Properties predicted by machine learning for materials that may not exist (not first-principles results)

When Pb2O2F2 (C2/m) is calculated with ML-DFT-r2SCAN, the total infrared intensity is 1474 km/mol.
When AlCd2AgTe4 (I-42m) is calculated with ML-r²SCAN+rVV10 and r²SCAN, the total infrared intensity is 1299 km/mol.